Machine-learning estimates for possibly hypothetical materials (not first-principles results).

Ga₅Y₂Ca₃Sr₅ (P6₃/mcm, #193) by ML-DFT (r2SCAN) → highest plasma frequency 1.75 eV
a-(SiO₂)₀.₅₈₁(GeO₂)₀.₃₄₄(Al₂O₃)₀.₀₇₅ by ML-r²SCAN+rVV10 (remark: a learned potential made the glass) → mean coordination of the cations 4.02
YTa15N8 (P1) by ML-DFT (r2SCAN) → volume 13.6 Å³ per atom
SrMg2As2 (P-3m1), interstitial H, in the growth that favours it most by ML-r²SCAN+rVV10 with HSE06 band edges (remark: further charges may be stable) → formation energy with Fermi level at valence band top (charge -1) 2.55 eV
NbNiCsO₂F₄ (C2, #5) by ML-r²SCAN+U shifted to the HSE06 gap → refractive index at long wavelengths 1.69
RhGa₁₉Zn₁₅TaHf (Cmmm, #65) by ML-DFT (r2SCAN) → density 7.47 g/cm³
Pd₁₆Cu₈Y₇Sr (I4₁/amd, #141) by ML-DFT (r2SCAN) → absorption of a small sphere in water (700 to 1350 nm) 5.76 μm²/μm³
Mg₃LaSb₃ (R3̄, #148), germanium substitutional on antimony by ML-r²SCAN+rVV10 with HSE06 band edges (remark: further charges may be stable) → transition level below conduction band (0/-1) 1.02 eV
Ga₁₅InZn₈O₃₂ (R3̄m, #166) by ML-hybrid DFT (HSE06) → reflectance below the gap 0.098
TmN₃O₉ (P2₁/c, #14) by ML-r²SCAN+rVV10 → distance to the next valence band 0.001 eV
In₄B₆O₁₅ (C2/c, #15) by ML-DFT (r2SCAN) → hole density of states mass 8.6 m_e
Ba3Sr3AuIn2 (P-62m) by ML-DFT (r2SCAN) → hydrostatic bulk modulus 21 GPa